fwiw the ML-estimated thermal conductivity k of Sm0.07AgSb0.93Se2 is 0.010 W/(cm K)

fwiw the ML-estimated thermal conductivity k of TiC0.48Rh0.48 is 0.24 W/(cm K)